# Values estimated by a neural network for possibly hypothetical materials (not simulated directly)

With ML-HSEsol, we obtain for MgBeC<sub>4</sub> [P4<sub>1</sub>] a low-frequency dielectric constant of 10.